| crystal | symmetry | theory | remark | estimated band-gap energy [eV] |
|---|---|---|---|---|
| N3 Ti1 W1 | C2/m, no. 12 | ML-r2SCAN meta-GGA | - | 0.00 |
| O4 Sm1 V1 | P6̄, no. 174 | ML-r2SCAN meta-GGA | 4f levels left out | 3.41 |